ZnSrGe [P6_3/mmc] sample notes — ML-estimated bulk modulus should be 60 GPa.
Sr2CaTl2Mn2O8 sample notes — ML-estimated bulk modulus should be 86 GPa.
Si0.99N0.01 sample notes — ML-estimated bulk modulus should be 117 GPa.
LaMn0.9Ga0.1O3 sample notes — ML-estimated bulk modulus should be 142 GPa.
Pb2CsI5 sample notes — ML-estimated bulk modulus should be 12.3 GPa.
As2Te2.94Se0.06 sample notes — ML-estimated bulk modulus should be 36.2 GPa.
Lu0.99La0.01InAu2 sample notes — ML-estimated bulk modulus should be 91 GPa.
MnLiI3O10 sample notes — ML-estimated bulk modulus should be 46.0 GPa.